Machine-learning estimates, not calculations

[ML-predicted r2SCAN+rVV10] F-43m NbRuSb(110) on Fm-3m BaS(100): work of separation = 0.9 J/m²